Machine-learning estimates, not calculations

bulk 2H-WSe2, Mn interstitial directly beside one Sn atom in place of a host W atom | ML-HSE06 | association energy for Sn_W(-1) + Mn_i(+2) → Sn_W–Mn_i(+1): 1.96 eV